# A fitted model's guesses (not simulated directly)

Crystal, Symmetry, System, Functional, Remark, VBM depth below vacuum [eV]
ErAl3B4O12, R32, "(10-11) slab, from the bulk band edges", ML-r2SCAN, 4f levels left out, 7.9
RaLi4N2, I41/amd, "(100) slab, from the bulk band edges", ML-r2SCAN, -, 2.5
TaGaSr2O6, Fm-3m, "(110) slab, from the bulk band edges", ML-HSE06, -, 7.6
PdHo2BaO5, P4/mbm, "(101) slab, from the bulk band edges", ML-r2SCAN, 4f levels left out, 4.3
ordered Rb0.5Na0.5Ag2Bi3S6, R-3, "(11-20) slab, from the bulk band edges", ML-HSE06, -, 5.1
Cu2MgSnS4, I-4, "(110) surface, from the bulk band edges", ML-HSE06, -, 6.2
Mg6SeTe5, C2/m, "(131) slab, from the bulk band edges", ML-r2SCAN, -, 4.9
Li3Zn4NbS8, P-4, "(100) surface, from the bulk band edges", ML-r2SCAN, -, 6.0
Sr3Sb6PbSe13, I4/mmm, "(001) slab, from the bulk band edges", ML-HSE06, -, 5.1
KCuO, I4/mmm, "(101) surface, from the bulk band edges", ML-HSE06, -, 3.1
Mg3NdCsTe5, P21, "(001) slab, from the bulk band edges", ML-r²SCAN+rVV10, 4f levels left out, 2.8
Bi2GdO4I, P4/mmm, "(001) slab, from the bulk band edges", ML-HSE06, -, 7.2
CrAsO4, Cmc21, "(100) slab, from the bulk band edges", ML-r²SCAN+rVV10, -, 7.3
ordered Cd0.8Zn0.2Te, I-4, "(110) slab, from the bulk band edges", ML-HSE06, -, 5.7
CCu2(SeS3)2I2, Cc, "(010) surface, from the bulk band edges", ML-r2SCAN, -, 5.6
Sr3As2O8, R-3m, "(01-15) slab, from the bulk band edges", ML-HSE06, -, 8.0